Estimates for ideal, clean interfaces

1. ScF3(110) covered by Nb3Se4(10-10): estimated r2SCAN+rVV10 (remark: this method failed a lab check: work of separation) W_sep 0.7 J/m²
2. Ga3PO7(11-20) covered by KO(110): estimated r2SCAN+rVV10 W_sep 1.6 J/m²
3. NbB(001) covered by Ra(110): estimated r2SCAN+rVV10 W_sep 1.6 J/m²
4. Ni3C(10-14) covered by β-Co(110): estimated r2SCAN+rVV10 W_sep 4 J/m²
5. ZnSnF6(01-12) covered by ScNi2(111): estimated r2SCAN+rVV10 (remark: this method failed a lab check: work of separation) W_sep 3.4 J/m²
6. CaHCl(001) covered by HgPo(100): estimated r2SCAN+rVV10 (remark: this method failed a lab check: work of separation) W_sep 0.3 J/m²
7. Ni(111) covered by PtSn2(110): estimated r2SCAN+rVV10 W_sep 2.8 J/m²
8. LaRh(111) covered by Nb5Se4(100): estimated r2SCAN+rVV10 W_sep 1.1 J/m²
9. Li2O(111) covered by CoS2(100): estimated r2SCAN+rVV10 (remark: this method failed a lab check: work of separation) W_sep 0.5 J/m²
10. CaCd2Sb2(0001) covered by PbS(111): estimated r2SCAN+rVV10 W_sep 0.5 J/m²
11. HfS3(001) covered by Ta3Al2C(110): estimated r2SCAN+rVV10 (remark: this method failed a lab check: work of separation) W_sep 2.2 J/m²
12. WC(11-20) covered by Hf(0001): estimated r2SCAN+rVV10 W_sep 5 J/m²
13. Cu2HgSiTe4(001) covered by tetragonal BaTiO3(100): estimated r2SCAN+rVV10 W_sep 0.8 J/m²
14. Pm-3m LaCd(100) on Im-3m Fe(110): estimated r2SCAN+rVV10 W_sep 2.9 J/m²
15. I-4 BAsO4(100) on P212121 BeO2H2(001): estimated r2SCAN+rVV10 W_sep 0.7 J/m²
16. Bi2TeO6(110) covered by Sr2Sn(001): estimated r2SCAN+rVV10 W_sep 2.5 J/m²
17. Ti3Al(0001) covered by BiTi8O7(010): estimated r2SCAN+rVV10 W_sep 2.8 J/m²
18. K2S(111) covered by CaMg2N2(0001): estimated r2SCAN+rVV10 W_sep 0.3 J/m²
19. orthorhombic CaSnO3(100) covered by trigonal Si3N4(10-10): estimated r2SCAN+rVV10 W_sep 4.1 J/m²
20. Sn(100) covered by SrTl(100): estimated r2SCAN+rVV10 W_sep 1.5 J/m²
21. Pm-3m FeNi3(110) on P63/mcm Hf5Ge3(10-10): estimated r2SCAN+rVV10 W_sep 4.1 J/m²
22. Pm-3n Nb3Pt(110) on P63/mmc Hf(10-10): estimated r2SCAN+rVV10 W_sep 4.5 J/m²
23. Fe2O3(0001) covered by Ti3Al(0001): estimated r2SCAN+rVV10 (remark: this method failed a lab check: work of separation) W_sep 3.2 J/m²
24. TaSb2(20-1) covered by TbAs(100): estimated r2SCAN+rVV10 W_sep 0.8 J/m²